compound; method; remark; static dielectric constant
a-ZrAlHfSiOx (Zr:Al:Hf:Si = 38:27:24:11); ML-r²SCAN; a learned potential made the glass; 16
amorphous Ti32Ba30Sr29Si9 oxide; ML-r²SCAN; a learned potential made the glass; 14